Formula & Space group & Method & Estimated smallest direct gap [eV] \\
\hline
Rb2Y2SeS3 & P3m1 & ML-r2SCAN+rVV10 & 3.01 \\
TlAsO3 & Pnma & ML-HSEsol & 3.90 \\
Ba3Sr4NiH18 & I222 & ML-r²SCAN & 1.97 \\
Rb2MgO2 & Ibam & ML-r2SCAN+rVV10 & 3.15 \\
Pb2PS2 & C2/c & ML-r2SCAN+rVV10 & 1.24 \\
Sr2SbS4 & P-1 & ML-r2SCAN+rVV10 & 1.67 \\
Zn3Cd5Te2Se6 & Cmce & ML-HSE & 1.67 \\
Sr5ZnO6 & C2/m & ML-r2SCAN+U & 3.39 \\
Fr2NaTaSe4 & I-42m & ML-HSE & 3.02 \\
Ce16H38Cl2CuN6O8 & P-1 & ML-HSE & 1.71 \\
SrCo(CO3)2 & R-3 & ML-r2SCAN+U & 3.68 \\
SrPo (strontium polonide) & Pmc2_1 & ML-r2SCAN+rVV10 & 1.87 \\